Estimates, from a fitted model

# ML-estimated volume per atom [Å³ per atom]; ML-estimated Young modulus [GPa]
ErGa<sub>2</sub>Pd: 17.97 135
BaBe2Ge2O7: 12.19 136
Eu3H6C3S3O14 (P21): 11.53 60
BaAs<sub>2</sub>O<sub>6</sub>: 13.83 121
Te<sub>0.8</sub>Pb<sub>0.2</sub>Sb<sub>2</sub>O<sub>4</sub>: 17.52 46.9
ZrMnO3: 11.99 187
TmC3O3: 12.77 66
Na<sub>2</sub>FeP<sub>2</sub>S<sub>6</sub>: 22.1 30.8